ML-r²SCAN+rVV10 gives K₃Nb₃SnSe₇ (P-1) a Tr(κL)/3 of the isotopically pure material at 300 K (BTE, r2SCAN functional) of 1.71 W/m-K.
ML-DFT-r2SCAN gives Li2CdSiTe4 (I-42m) a Tr(κL)/3 of the isotopically pure material at 300 K (BTE, r2SCAN functional) of 3.7 W/m-K.
ML-r²SCAN+rVV10 gives Na₂Cu₂NpS₄ (C2/m) a Tr(κL)/3 of the isotopically pure material at 300 K (BTE, r2SCAN functional) of 1.95 W/m-K.
ML-DFT-r2SCAN predicts that MgHgZn₂Se₄ (I-42m) has a Tr(κL)/3 of the isotopically pure material at 300 K (BTE, r2SCAN functional) of 2.59 W/m-K.
ML-DFT-r2SCAN gives Y2SiSe5 (C2/c) a Tr(κL)/3 of the isotopically pure material at 300 K (BTE, r2SCAN functional) of 0.82 W/m-K.
ML-r²SCAN+rVV10 predicts that Ba2I2ThTe5 (C2/m) has a Tr(κL)/3 of the isotopically pure material at 300 K (BTE, r2SCAN functional) of 0.58 W/m-K.
ML-r²SCAN+U predicts that Sr2LaScO5 (P-421m) (at 300 K) has a κL (isotopically pure) of 2.13 W/m-K.
ML-DFT-r2SCAN gives MnH6C2P2O6 (P-1) (temperature: 300) a Tr(κL)/3 of the isotopically pure material at 300 K (BTE, r2SCAN functional) of 1.91 W/m-K.
ML-DFT-r2SCAN gives BiSb3Se6 (R3m) (at 300 K) a κL (isotopically pure) of 1.11 W/m-K.
ML-DFT-r2SCAN predicts that La₃SbO₇ (P-1) (at 300 kelvin) has a κL (isotopically pure) of 3.00 W/m-K.
ML-r²SCAN+rVV10 gives CsRbThCl₆ (C2/m) (at 300 kelvin) a κL (isotopically pure) of 0.44 W/m-K.
ML-DFT-r2SCAN gives NaGe2P3 (Cmc21) (temperature: 300) a Tr(κL)/3 of the isotopically pure material at 300 K (BTE, r2SCAN functional) of 4.2 W/m-K.
ML-r²SCAN+rVV10 gives Y₃AlS₆ (Cmc2₁) a Tr(κL)/3 of the isotopically pure material at 300 K (BTE, r2SCAN functional) of 3.7 W/m-K.
ML-DFT-r2SCAN predicts that Gd₄Bi₂O₉ (P-3m1) (temperature: 300) has a Tr(κL)/3 of the isotopically pure material at 300 K (BTE, r2SCAN functional) of 2.50 W/m-K.
ML-r²SCAN+rVV10 predicts that HBrO₃ (P2₁2₁2₁) (at 300 kelvin) has a κL (isotopically pure) of 1.58 W/m-K.
ML-r²SCAN+rVV10 predicts that Ag₂In₂TeSe₃ (C2) (at 300 kelvin) has a κL (isotopically pure) of 0.67 W/m-K.
ML-r²SCAN+rVV10 predicts that barium arsenide (R-3c) (temperature: 300) has a Tr(κL)/3 of the isotopically pure material at 300 K (BTE, r2SCAN functional) of 1.22 W/m-K.
ML-r²SCAN+rVV10 predicts that KCaTe₂Pb₂ (P-6) (at 300 kelvin) has a κL (isotopically pure) of 0.67 W/m-K.
ML-DFT-r2SCAN predicts that magnesium silicon phosphide (I-42d) (temperature: 300) has a Tr(κL)/3 of the isotopically pure material at 300 K (BTE, r2SCAN functional) of 27.0 W/m-K.
ML-r²SCAN+U gives Ni6TeSeO12 (R3) (at 300 K) a κL (isotopically pure) of 10.1 W/m-K.
ML-DFT-r2SCAN gives Mg2HfO4 (C2/m) (at 300 K) a κL (isotopically pure) of 13.6 W/m-K.
ML-DFT-r2SCAN gives GaGe2P4As (I-4) (temperature: 300) a Tr(κL)/3 of the isotopically pure material at 300 K (BTE, r2SCAN functional) of 40 W/m-K.
ML-DFT-r2SCAN predicts that Ac₂TaAlPt₂O₁₁ (P-1) (at 300 kelvin) has a κL (isotopically pure) of 5.7 W/m-K.
ML-DFT-r2SCAN gives ScTb₇O₁₂ (I2₁2₁2₁) (at 300 kelvin) a κL (isotopically pure) of 9.7 W/m-K.